Estimates from a network trained on simulations for materials that may not exist:

With ML-r2SCAN, we obtain for La12SrSn3 intermetallic (#123) a net spin moment of 0.006 Bohr magnetons per atom.
With ML-r²SCAN+U, we obtain for AgMn5Ti(PO4)6 (#1) a m*_DOS (electrons) of 2.34 mₑ.